Machine-learning estimates, not calculations

Formula; Space group; Case; Functional; Result
Ge; Fd-3m; Ru interstitial in the +2 charge state, diamond-cubic; ML-HSE06; migration barrier 0.94 eV
Ga2O3; C2/m; Ta_Ga–V_Ga pair [-1], β-phase; ML-estimated r2SCAN; migration barrier 2.65 eV
Si; Fd-3m; substitutional W on the Si sublattice diffusing with a Si vacancy with charge 0, diamond-cubic; ML-r2SCAN; kinetic barrier to long-range diffusion 2.23 eV
LaAlO3; R-3c; migration of interstitial boron, rhombohedral, charge +1; surrogate r2SCAN; energy barrier for diffusion (excluding formation) 1.56 eV
SiC; F-43m; interstitial gold diffusion, 3C, charge -1; estimated r2SCAN; long-range migration barrier 1.77 eV
CaF2; Fm-3m; diffusing La interstitials in the +3 charge state, fluorite-type; ML-estimated r2SCAN; migration barrier 2.24 eV
tetragonal ZrO2; -; diffusing Cu interstitials, q = 0; estimated r2SCAN; migration barrier 1.38 eV
ZnTe; F-43m; diffusing Hf interstitials in charge state +1, zinc-blende; ML-r2SCAN; activation energy for migration 1.66 eV
zinc-blende GaAs; -; Lu(i) carrying total charge +1; ML-r2SCAN; hopping barrier for long-range diffusion 1.51 eV
fcc Pt; -; interstitially diffusing F; ML-predicted r2SCAN; diffusion barrier 0.97 eV
Y2O3; Ia-3; vacancy-mediated Te diffusion, bixbyite, on O's site, paired with a vacancy of O, charge +2; estimated r2SCAN; kinetic barrier to long-range diffusion 2.47 eV
Al2O3; -; diffusing Co interstitials in charge state +2, θ-phase; surrogate r2SCAN; rate-limiting migration barrier 0.47 eV
GeO2; P42/mnm; -1 state of Br atom at an interstitial site, rutile; ML-estimated r2SCAN; hopping barrier for long-range diffusion 0.52 eV
TiO2; -; Fe_Ti bound to a nearest-neighbour Ti vacancy in the 0 charge state, anatase; ML-predicted HSE06; diffusion barrier 2.34 eV
GaN; P63mc; S_int^-2, wurtzite; surrogate r2SCAN; hopping barrier for long-range diffusion 1.25 eV
SnO2; P42/mnm; antimony migration by the vacancy mechanism, rutile, on Sn's site, paired with a vacancy of Sn, charge -3; estimated r2SCAN; migration barrier 3.23 eV